These calculated values have been blurred a little, so none is exact

We ran approximate HSE06 on a single Sr atom replacing Hf as a nearest neighbour of Y occupying one Hf site in polar orthorhombic HfO2 in Pca21 (remark: the host may rearrange around Sr_Hf–Y_Hf(+2); the host may rearrange around Sr_Hf(+2)) and found that its fixed-charge binding energy (q = +2) is 0.31 eV.